Predictions of a model fitted to DFT for known or invented materials:

When the (210) facet of Zn$_{2}$Sn$_{3}$O$_{8}$ (zinc tin oxide) (space group P4$_{3}$32, #212) (from the bulk band edges) is calculated with ML-DFT-HSE06, the VBM depth below vacuum is 8.29 eV.
When the (011) facet of C$_{3}$H$_{4}$N$_{4}$ (space group P$\bar{1}$, #2) (from the bulk band edges) is calculated with ML-DFT-HSE06, the VBM depth below vacuum is 6.83 eV.
We ran ML-r²SCAN+rVV10 on Ta(110) in contact with Sn-terminated 211 MAX-structured Zr$_{2}$SnC(0001) (remark: this method failed a lab check) and found that its ideal work of separation (W$_{sep}$) is 3.55 J m⁻².
When Ta$_{77}$P$_{23}$ metallic glass (at.%) is calculated with ML-DFT-r2SCAN (remark: a learned potential made the glass; the modulus is about 15% above a fully relaxed glass's), the Young's modulus is 190 GPa.